Provenance: each value below was estimated by a machine-learned model emulating the named method, and none was calculated or measured. Some random noise has been added.

Within the estimated r2SCAN approximation, the dopant segregation energy (positive if the dopant prefers the semiconductor interior to every interface site) for substitutional S sitting between the NiGa film and the SiGe(100) surface (remark: an idealized interface) takes the value -1.13 eV.
Based on estimated HSE06, the binding energy Eb (energy cost of separating the pair) for neutral pair from neutral constituents for Cl on Sb's site next to Ti on Ga's site in zinc-blende GaSb (F-43m) is estimated at 1.3 eV.
With exchange and correlation described by estimated r2SCAN, the impurity-modified work of separation for the interface between Ag(001) and SiO<sub>2</sub>(0001) (quartz type) containing C at a coverage of 0.67 ML (remark: not checked against measurements) is about 0.1 J/m2.
Going by estimated HSE06, the association energy (neutral defects, positive means attraction) for an O–Fe defect pair (O_i–Fe_i) in wurtzite gallium mononitride (P63mc) should be 2.62 eV.
Estimated HSE06 | the F_O-Fᵢ associate in anatase TiO₂ | binding energy Eb (neutral pair from neutral constituents, positive if bound) | about 2.87 eV
